Estimates, from a fitted model

Columns: ML-estimated band gap [electron volts]; ML-estimated Debye temperature θ_D [K]; ML-estimated modulus of rigidity [gigapascals]
Sb2Te2.76Se0.24Cu0.05, 0.38 169 17.6
rubidium silver bismuth chloride (Rb2AgBiCl6) (space group #225), 2.68 164 8.9
Ca0.975Al0.0867Ga0.0153Si0.922O2.974, 7.20 599 53
CuGaS0.89Se1.11, 2.04 296 32.9
Tl0.04Rb1.96KVBr6, 2.02 132 6.4
Zr2AsBO8, 5.49 595 84
KCa2Br5, 5.96 160 7.4
Cs2LiScBr6, 4.56 157 9.8
Cs3.84Rb0.16HgS4HO0.5, 2.26 127 7.1
GaBi0.3As0.7, 0.39 272 37.2
Te0.63Se0.37, 0.80 156 14.8
Li2CoGeSe3.92Te0.08 (space group I-42m), 1.59 238 16.0
Co2TeWO7, 2.91 336 38.3
Ca2TiSO7, 3.65 503 45.6
In8Te7.3S7.7, 1.27 195 16.0
Na3SBr, 3.46 288 15.3